Task: estimate the ML-r2SCAN result for crystalline NiSrC2 on top of amorphous ZrO2, with 2 O/nm² at the interface (remark: a learned potential made the glass).
Answer: unrelaxed work of separation 2.96 J/m²

Task: estimate the ML-r2SCAN result for Tc3Ta on top of amorphous HfO2, with 4.5 O/nm² at the interface (remark: a learned potential made the glass).
Answer: unrelaxed work of separation 3.05 J/m²

Task: estimate the ML-r2SCAN result for Pd3Al on amorphous HfSiO4 (remark: a learned potential made the glass).
Answer: unrelaxed work of separation 0.72 J/m²

Task: estimate the ML-r2SCAN result for crystalline NbTaC2 on top of amorphous HfO2 (remark: a learned potential made the glass).
Answer: unrelaxed work of separation 1.80 J/m²

Q: What does ML-r2SCAN give for HfCa on top of amorphous HfO2, with 2 O/nm² at the interface (remark: a learned potential made the glass)?
A: The unrelaxed work of separation is 3.28 J/m².

Task: estimate the ML-r2SCAN result for Mg3Hf on top of amorphous HfO2, with 7 O/nm² at the interface (remark: a learned potential made the glass).
Answer: unrelaxed work of separation 3.22 J/m²

Task: estimate the ML-r2SCAN result for Mo3Pd on top of amorphous Al2O3 (remark: a learned potential made the glass).
Answer: unrelaxed work of separation 1.77 J/m²

Q: What does ML-r2SCAN give for Au3Os on top of amorphous HfSiO4 (remark: a learned potential made the glass)?
A: The unrelaxed work of separation is 0.30 J/m².

Task: estimate the ML-r2SCAN result for CoPt on top of amorphous HfO2, with 2 O/nm² at the interface (remark: a learned potential made the glass).
Answer: unrelaxed work of separation 2.20 J/m²

Task: estimate the ML-r2SCAN result for crystalline WZrC2 on top of amorphous ZrO2, with 7 O/nm² at the interface (remark: a learned potential made the glass).
Answer: unrelaxed work of separation 2.78 J/m²

Q: What does ML-r2SCAN give for Pd3Ta on top of amorphous Al2O3 (remark: a learned potential made the glass)?
A: The unrelaxed work of separation is 1.30 J/m².

Q: What does ML-r2SCAN give for largely disordered Lu on top of amorphous HfO2 (remark: a learned potential made the glass)?
A: The unrelaxed work of separation is 4.81 J/m².

Task: estimate the ML-r2SCAN result for BiPd on amorphous HfO2 with 2 O/nm² between them (remark: a learned potential made the glass).
Answer: unrelaxed work of separation 1.32 J/m²

Task: estimate the ML-r2SCAN result for Ti on amorphous SiO2 (remark: a learned potential made the glass).
Answer: unrelaxed work of separation 3.48 J/m²

Q: What does ML-r2SCAN give for crystalline NbLaN2 on top of amorphous HfO2 (remark: a learned potential made the glass)?
A: The unrelaxed work of separation is 2.36 J/m².

Task: estimate the ML-r2SCAN result for Rh3Os on top of amorphous SiO2 (remark: a learned potential made the glass).
Answer: unrelaxed work of separation 0.61 J/m²